Values estimated by a neural network for real and hypothetical materials.

* GaIn₂Ba₄ in R3̄m, No. 166: ML-r2SCAN elastic tensor component C11 36 GPa